Within ML-r2SCAN+rVV10, triclinic In₂NbF₁₂ [P-1] is found to have an elastic stiffness C12 of 11 GPa.